Learned estimates of DFT results (not first-principles results)

With ML-r2SCAN with HSE06 band edges, we obtain for RhPb2 deposited on Si(001), with segregated La (remark: this method failed a lab check) an electron Schottky barrier of 0.5 eV. Calculations on ScRe2 on Si(111) with ML-r2SCAN with HSE06 band edges (remark: this method failed a lab check) yield an electron Schottky barrier of 0.3 eV. Calculations on VRh3 on AlGaN2(0001) with ML-r2SCAN with HSE06 band edges (remark: this method failed a lab check) yield an electron Schottky barrier of 2.4 eV. Calculations on ZrVSi on ZnO(0001) with ML-r2SCAN with HSE06 band edges (remark: this method failed a lab check) yield an electron Schottky barrier of -0.8 eV. Calculations on MgIn deposited on InAlAs2(001) with ML-r2SCAN with HSE06 band edges (remark: this method failed a lab check) yield an electron Schottky barrier of 0.4 eV. With ML-r2SCAN with HSE06 band edges, we obtain for PtSi deposited on 4H-SiC(0001) (remark: this method failed a lab check) an electron Schottky barrier of 1.8 eV. Calculations on YIr deposited on AlGaSb2(001) with ML-r2SCAN with HSE06 band edges (remark: this method failed a lab check) yield an electron Schottky barrier of 0.2 eV. Calculations on VB deposited on GaP(001) with ML-r2SCAN with HSE06 band edges (remark: this method failed a lab check) yield an electron Schottky barrier of 1.1 eV.